# A fitted model's guesses for possibly hypothetical materials (not simulated directly)

- amorphous Al49Ge20Mg19Ta12 oxide: ML-r2SCAN+rVV10 (remark: a learned potential made the glass) energy of formation from the elements -2.82 eV per atom
- ordered Ga₀.₅In₀.₅Sb (P-4m2), Sb vacancy (V(Sb)): ML-r2SCAN+rVV10 with HSE06 band edges (remark: further charges may be stable) (0/1+) donor level above the valence band 0.33 eV
- InGaAs (In content 25%)/AlAsP (P content 31.25%) on GaAs(001): ML-HSE06 + spin-orbit coupling (remark: this method failed a lab check) CBO (AlAs₀.₆₈₇₅P₀.₃₁₂₅ − In₀.₂₅Ga₀.₇₅As) 0.20 eV
- Ag₄SiO₄ (101) with a CuAu₃ (110) overlayer: ML-r2SCAN+rVV10 with HSE06 band edges (remark: this method failed a lab check) electron injection barrier 0.60 eV
- ScZn4 (Pnma), neutral Sc vacancy, Sc-rich: ML-r²SCAN energy of formation 2.75 eV
- CoCrO4 (I41md): ML-r2SCAN+U K0 244 GPa
- CaFe2O4-type BaLa₂O₄, (101)-oriented surface, from the bulk band edges: ML-HSE IP 5.12 eV
- Ca1 F2 Si1 Ti1 (P3m1): ML-r²SCAN static εr 38.6